Surrogate-model predictions

Calculations on C on O's site next to S on O's site in cubic Sc2O3 [Ia-3] with estimated HSE06 yield a binding energy (positive if bound) for Fermi level in the middle of the gap of 1.52 eV.